At the ML-r²SCAN+rVV10 with HSE06 band edges level, Cl$_{\mathrm{S}}$ in RbTlSnS$_{3}$ in Cmcm (remark: further charges may be stable) shows a (+/0) defect level above the top of the valence band of 1.52 eV.

At the ML-DD-RSH-CAM level, V$_{\mathrm{O}}$ in zirconium orthogermanate in P2/c (remark: further charges may be stable) shows a (+/0) defect level above the top of the valence band of 4.19 eV.

At the ML-HSE06 level, interstitial H in Li2O2 in P63/mmc (remark: further charges may be stable) shows a (+/0) defect level above the top of the valence band of 0.29 eV.

At the ML-r²SCAN with HSE06 band edges level, Si$_{\mathrm{V}}$ in magnesium orthovanadate in R$\bar{3}$m (remark: further charges may be stable) shows a (+/0) defect level above the top of the valence band of 0.82 eV.

At the ML-HSE06 level, Si$_{\mathrm{Ga}}$ in Cu$_{2}$ScGaO$_{4}$ in P$\bar{3}$m1 (remark: further charges may be stable) shows a (+/0) defect level above the top of the valence band of 2.44 eV.

At the ML-HSE06 level, Sn on Bi's site in Bi2Mg4O9 in P-3c1 (remark: further charges may be stable) shows a (+/0) defect level above the top of the valence band of 0.36 eV.

At the ML-HSE06 level, F$_{\mathrm{O}}$ in Sn$_{7}$GeO$_{16}$ in Immm (remark: further charges may be stable) shows a (+/0) defect level above the top of the valence band of 2.85 eV.

At the ML-r²SCAN+rVV10 with HSE06 band edges level, K on Cd's site in ICd2KN4 in I-42m (remark: further charges may be stable) shows a (+/0) defect level above the top of the valence band of 0.42 eV.

At the ML-HSE06 level, Pb$_{\mathrm{Bi}}$ in BGO (bismuth orthogermanate) (remark: further charges may be stable) shows a (+/0) defect level above the top of the valence band of 1.07 eV.

According to ML-r²SCAN with HSE06 band edges, Li$_{\mathrm{i}}$ in RbGaCr$_{2}$O$_{8}$ in C2/m (remark: further charges may be stable) has a (+/0) defect level above the top of the valence band of 2.68 eV.

At the ML-HSE06 level, V$_{\mathrm{O}}$ in TmHf$_{3}$O$_{3}$N$_{3}$ in I2$_{1}$3 (remark: further charges may be stable; 4f levels left out) shows a (+/0) defect level above the top of the valence band of 2.46 eV.

At the ML-r²SCAN with HSE06 band edges level, F$_{\mathrm{O}}$ in pyrochlore-type indium pyrosilicate (remark: further charges may be stable) shows a (+/0) defect level above the top of the valence band of 3.81 eV.